These calculated values have been blurred a little, so none is exact

At the approximate HSE06 level, a single S atom replacing N with the Y-on-Al substitution as its nearest neighbour in wurtzite AlN shows a binding energy with pair and constituents neutral of -0.29 eV.
According to approximate HSE06, substitutional B on the C site as a nearest neighbour of the V_C defect in 3C-SiC (F-43m) has a binding energy (positive if they attract) (B_C(-1) + v_C(+2) → B_C–v_C(+1)) of 1.31 eV.
According to approximate HSE06, the nearest-neighbour configuration of a single Mg atom replacing Ga and the Mg-on-Ga substitution in zinc-blende GaP (F-43m) has a binding energy associated with Mg_Ga(-1) + Mg_Ga(-1) → Mg_Ga–Mg_Ga(-2) of -0.76 eV.
At the approximate HSE06 level, a complex of a vacant O site and a H_i interstitial in crystalline InGaZnO4, with Ga and Zn ordered in rows (remark: v_O–H_i(+3) may not be converged) shows a binding energy (attraction positive) for v_O(+2) + H_i(+1) → v_O–H_i(+3) of -0.14 eV.
At the approximate HSE06 level, Ti on Hf's site next to a vacancy of O in HfO2 (Pca21) shows a binding energy (positive if they attract) (between neutral defects) of 1.1 eV.
At the approximate HSE06 level, a Hf_Si substitution next to hafnium substituting for silicon in α-quartz SiO2 (P3221) shows a E_B (neutral) of 0.01 eV.
According to approximate HSE06, the Si-on-Hf substitution as a nearest neighbour of substitutional La on the Hf site in HfZrO4 (Pc) (an ordered alloy) (remark: the host may rearrange around La_Hf–Si_Hf(+1)) has an energy lowering upon pairing, La_Hf(0) + Si_Hf(+1) → La_Hf–Si_Hf(+1) of 1.01 eV.
According to approximate HSE06, C at an interstitial site directly beside substitutional Be on the C site in diamond (C) (remark: Be_C–C_i(0) has rearranged away from the named sites) has a neutral binding energy of 6.56 eV.
According to approximate HSE06, In on Ga's site next to In on Ga's site in zinc-blende GaAs has a binding energy for In_Ga(0) + In_Ga(0) → In_Ga–In_Ga(0) of 0.11 eV.
According to approximate HSE06, nitrogen at an oxygen site beside nitrogen at an oxygen site in θ-Al2O3 has a binding energy (attraction positive) for N_O(-1) + N_O(-1) → N_O–N_O(-2) of -0.19 eV.
According to approximate HSE06, substitutional Al on the Ge site and substitutional N on the Ge site side by side in Ge-I has a neutral-state association energy of 1.36 eV.
At the approximate HSE06 level, the Cd_Ga substitutional defect with Sn occupying one Ga site as its nearest neighbour in wurtzite GaN shows a binding energy for E_F pinned at the conduction band's bottom of 0.57 eV.
According to approximate HSE06, Mo on W's site next to interstitial H in 2H-WS2 (P63/mmc) has a pair binding energy (Mo_W(0) + H_i(-1) → Mo_W–H_i(-1)) of 0.54 eV.
According to approximate HSE06, the 1NN complex of Se occupying one Si site with Se at a site normally held by Si in diamond cubic Si (Fd-3m) has a fixed-charge binding energy for Se_Si(0) + Se_Si(0) → Se_Si–Se_Si(0) of 1.46 eV.
According to approximate HSE06, a single Ti vacancy with the Nb_Ti substitutional defect as its nearest neighbour in tetragonal SrTiO3 (remark: sensitive to the host's soft mode; the perfect host can distort, which the reference lacks; Nb_Ti–v_Ti can rearrange into a lower defect; v_Ti can rearrange into a lower defect) has a complex binding energy for total charge -3 of -0.11 eV.
According to approximate HSE06, the 1NN complex of the Si_Ge substitutional defect with Al at a site normally held by Ge in alpha-quartz GeO2 (P3121) has a binding energy (positive if they attract) (between neutral defects) of -0.01 eV.
At the approximate HSE06 level, C substituting for O directly beside Y at a site normally held by Zr in monoclinic ZrO2 shows a binding energy when E_F lies at mid-gap of 1.25 eV.
According to approximate HSE06, a vacancy left by a missing Zn atom with one Mg atom in place of a host Zn atom as its nearest neighbour in wurtzite ZnO has a binding energy (positive if they attract) (between neutral defects) of 0.09 eV.
At the approximate HSE06 level, Be on In's site next to interstitial H in zinc-blende InP (F-43m) shows a binding energy with pair and constituents neutral of 1.85 eV.
At the approximate HSE06 level, the first-neighbour pair formed by interstitial H and a single Ge vacancy in zinc-blende SiGe (F-43m) (an ordered alloy) (remark: v_Ge–H_i(-1) can rearrange into a lower defect; v_Ge(0) can rearrange into a lower defect) shows an energy released by the reaction v_Ge(0) + H_i(-1) → v_Ge–H_i(-1) of 3.02 eV.
According to approximate HSE06, substitutional lithium on the gallium sublattice beside iron in place of one gallium atom in beta-Ga2O3 (C2/m) has an energy lowering upon pairing, Fe_Ga(+1) + Li_Ga(+1) → Fe_Ga–Li_Ga(+2) of -0.01 eV.
At the approximate HSE06 level, Si substituting for In beside substitutional N on the O sublattice in bixbyite In2O3 (remark: N_O–Si_In(+5) has rearranged away from the named sites; N_O–Si_In(+5) may not be converged; the host may rearrange around N_O–Si_In(+5)) shows a defect-pair binding energy for N_O(+4) + Si_In(+1) → N_O–Si_In(+5) of 0 eV.
At the approximate HSE06 level, a vacancy left by a missing O atom and Mg on the Sc sublattice on neighbouring sites in bixbyite Sc2O3 shows an association energy for Mg_Sc(-1) + v_O(0) → Mg_Sc–v_O(-1) of 0.59 eV.
According to approximate HSE06, Ga on Sb's site next to Si on Sb's site in zinc-blende GaSb has a binding energy for E_F pinned at mid-gap of -0.68 eV.
According to approximate HSE06, the first-neighbour pair formed by one Cl atom in place of a host Te atom and a single H interstitial in sphalerite-type CdTe has a neutral complex dissociation energy of 2.03 eV.
According to approximate HSE06, an empty Mo lattice site adjacent to the W-on-Mo substitution in bulk 2H-MoS2 has a binding energy with the Fermi level at mid-gap of -0.3 eV.
At the approximate HSE06 level, lanthanum in place of one hafnium atom next to a hydrogen interstitial in hafnon, HfSiO4 shows a binding energy (positive if they attract) (La_Hf(-1) + H_i(-1) → La_Hf–H_i(-2)) of 0.12 eV.
According to approximate HSE06, a complex of Be replacing a Ga atom and a Te atom occupying an As site in CuAu-type InGaAs2 (an ordered alloy) has an association energy for Be_Ga(-1) + Te_As(+1) → Be_Ga–Te_As(0) of 0.43 eV.
According to approximate HSE06, a complex of substitutional C on the Si site and a vacancy on the N sublattice at nearest-neighbour separation in beta-Si3N4 (remark: C_Si–v_N can rearrange into a lower defect) has a binding energy (positive if they attract) (C_Si(0) + v_N(0) → C_Si–v_N(0)) of 2.44 eV.
According to approximate HSE06, an aluminum atom occupying a boron site next to a vacant boron site in h-BN (remark: Al_B–v_B(0) has rearranged away from the named sites; v_B can rearrange into a lower defect) has a binding energy, neutral complex from neutral partners of 2.59 eV.